These calculated values have been blurred a little, so none is exact

{"compound": "monoclinic HfO2", "space_group": "P21/c", "system": "complex of a Nb_Hf substitution and an O_i interstitial", "method": "approximate HSE06", "stabilization energy of the pair in Nb_Hf(+1) + O_i(-2) → Nb_Hf–O_i(-1) [eV]": 0.78}